# Approximate values from a learned model for possibly hypothetical materials

[ML-r2SCAN meta-GGA] orthorhombic Na₂TiN₂(130) surface (space group Ibam): ionization energy = 2.40 eV
[ML-r2SCAN+rVV10 with HSE06 band edges] CdZn4Se4S (space group Imm2), Cd on Zn's site, in the growth that favours it most (remark: further charges may be stable): defect formation energy at mid-gap = 0.07 eV
[ML-r2SCAN+rVV10] monoclinic RbCaSbSe₄ (space group P2₁/m): estimated VBM–CBM gap = 1.42 eV
[ML-r2SCAN+rVV10] trigonal AsSeCl (space group P3m1) (remark: without LO-TO splitting): top zone-centre optical mode = 280 1/cm
[ML-r2SCAN+rVV10] amorphous Si₀.₄₅P₀.₃₄Sc₀.₁₄La₀.₀₇O₂.₀₆ (remark: a learned potential made the glass): dens. = 2.79 g/cc
[ML-r2SCAN meta-GGA] stack with a mixed oxide of indium (50%) and lutetium (50%) between amorphous SiO₂ and amorphous HfO₂ at a coverage of 10.9×10¹⁴ cations/cm² (remark: a learned potential made the glass; this method failed a lab check; the HfO2 is largely crystalline): threshold voltage shift = -0.171 V
[ML-r2SCAN meta-GGA] amorphous Ge₀.₅₅Te₀.₂₄Se₀.₂₁ (remark: a learned potential made the glass): zero-frequency dielectric constant = 26.5
[ML-r2SCAN+rVV10] amorphous Se₀.₇₈Ge₀.₁₄Sb₀.₀₈ (remark: a learned potential made the glass): ΔEf = -0.08 eV per atom
[ML-r2SCAN and PBEsol+U] orthorhombic Mn₂HfSe₄ (space group P2₁2₁2): optical permittivity ε_opt = 10.5
[ML-r2SCAN meta-GGA] monoclinic KMn₃WS₄ (space group P2), neutral missing Mn atom, Mn-rich: energy of formation = 0.97 eV
[ML-HSE06 hybrid DFT] rhombohedral Ga₂(SN₂)₃ (space group R3̄c): optical permittivity ε_opt = 5.42
[an ML model of a learned potential] amorphous Ti₀.₇₃La₀.₁₈Si₀.₀₉O₁.₉₁: dens. = 4.66 g/cc
[ML-HSE06 hybrid DFT] Ag2HgSnTe2Se2 (space group C2), Ag vacancy (remark: further charges may be stable): acceptor ionization energy (-/0) = 0.04 eV
[ML-r2SCAN with HSE06's shift] amorphous Ta61Ba20Ga19 oxide (remark: a learned potential made the glass; this method failed a lab check): estimated Tauc optical gap = 4.90 eV
[ML-r2SCAN+rVV10 with HSE06 band edges] P-3m1 BaMg2P2(10-11) on P-31m PbSb2O6(10-12): VBM of the film relative to the substrate = 1.91 eV
[ML-r2SCAN meta-GGA] monoclinic SrAl₂Ti₂O₈ (space group C2/c): static relative permittivity = 9.2
[ML-DFT (PBEsol)] monoclinic Mg₅InSb₄(111̄) surface (space group P2/m): surface energy σ = 0.40 J/m^2
[ML-r2SCAN meta-GGA] SrNdOs2Ge2 (space group P-3m1): plasma frequency = 3.75 eV
[ML-r2SCAN+rVV10] tetragonal Tb₂Mg (space group I4/mmm): shear modulus G = 24.2 GPa
[ML-RPBE] rhombohedral MgRh₂Sn₄(0001) surface (space group R3̄m): energy of adsorption of OOH (GGA-RPBE) = 3.28 eV
[ML-DD-RSH-CAM] tetragonal ScOCl (scandium oxychloride) (space group P4/nmm), missing O atom (remark: further charges may be stable): (0/+) defect level above the top of the valence band = 4.71 eV
[ML-r2SCAN meta-GGA] MgBeHfO4 (space group Pnma): estimated VBM–CBM gap = 5.10 eV
[ML-r2SCAN+rVV10 with HSE06 band edges] WS2 (space group R3m), P on S's site (remark: further charges may be stable): acceptor ionization energy (-/0) = 0.04 eV
[ML-r2SCAN with HSE06's shift] amorphous Ga₀.₄₁S₀.₃₄Se₀.₂₅ (remark: a learned potential made the glass; this method failed a lab check): estimated Tauc optical gap = 2.18 eV